Estimated by a model fitted to DFT

- HfO₂ in Pca2₁, No. 29, pair made of H at an interstitial site and Li at an interstitial site: ML-HSE binding energy (positive if they attract) (between neutral defects) 3.38 eV
- 4H-SiC, pair made of C-site K and Mn at an interstitial site: surrogate HSE (remark: shallow levels aren't counted) transition level above valence band (+4/+3) 0.03 eV